{"compound": "interface of MgS1−xSex (x = 0.125) with In0.4375Al0.5625As0.1875P0.8125 (substrate: GaAs(001))", "method": "ML-HSE06+SOC", "remark": "this method failed a lab check", "hole barrier from the first layer into the second [eV]": -1.82}
{"compound": "interface of AlxGa1−xAs (x = 0.5) with In0.5Al0.125Ga0.375As0.25P0.75 (substrate: In0.3625Ga0.6375As(110))", "method": "ML-HSE06+SOC", "remark": "this method failed a lab check", "hole barrier from the first layer into the second [eV]": 0.15}
{"compound": "Hg0.375Cd0.625Se/In0.125Al0.125Ga0.75As0.5Sb0.5 on GaSb(001)", "method": "ML-HSE06+SOC", "remark": "this method failed a lab check", "hole barrier from the first layer into the second [eV]": -0.86}
{"compound": "In0.375Al0.625As0.625P0.375/In0.5Al0.5As0.625Sb0.375 on AlAs(001)", "method": "ML-HSE06+SOC", "remark": "this method failed a lab check", "hole barrier from the first layer into the second [eV]": -0.91}
{"compound": "interface of In0.1875Al0.625Ga0.1875As0.25Sb0.75 with AlSb (substrate: GaSb(001))", "method": "ML-HSE06+SOC", "remark": "this method failed a lab check", "hole barrier from the first layer into the second [eV]": 0.05}
{"compound": "Al0.0625Ga0.9375As0.5Sb0.5/In0.4375Al0.375Ga0.1875As0.5P0.5 on Zn0.625Cd0.375Se(001)", "method": "ML-HSE06+SOC", "remark": "this method failed a lab check", "hole barrier from the first layer into the second [eV]": 0.83}
{"compound": "interface of InxAl1−xP (x = 0.8125) with InxGa1−xAs (x = 0.5) (substrate: GaAs(110))", "method": "ML-HSE06+SOC", "remark": "this method failed a lab check", "hole barrier from the first layer into the second [eV]": -0.63}
{"compound": "interface of In0.875Ga0.125As0.8125P0.1875 with GaAs1−xPx (x = 0.4375) (substrate: InP(001))", "method": "ML-HSE06+SOC", "remark": "this method failed a lab check", "hole barrier from the first layer into the second [eV]": -0.05}
{"compound": "interface of GaP1−xSbx (x = 0.625) with GaAs1−xSbx (x = 0.5) (substrate: GaAs(001))", "method": "ML-HSE06+SOC", "remark": "this method failed a lab check", "hole barrier from the first layer into the second [eV]": 0.02}
{"compound": "interface of Al0.875Ga0.125As0.0625Sb0.9375 with InxAl1−xAs (x = 0.75) (substrate: InP(001))", "method": "ML-HSE06+SOC", "remark": "this method failed a lab check", "hole barrier from the first layer into the second [eV]": 0.55}
{"compound": "In0.4375Ga0.5625As/AlAs0.375Sb0.625 on InAs(001)", "method": "ML-HSE06+SOC", "remark": "this method failed a lab check", "hole barrier from the first layer into the second [eV]": 0.13}
{"compound": "interface of In0.4375Ga0.5625As0.5625P0.4375 with In0.625Al0.3125Ga0.0625As0.75P0.25 (substrate: GaAs(001))", "method": "ML-HSE06+SOC", "remark": "this method failed a lab check", "hole barrier from the first layer into the second [eV]": -0.02}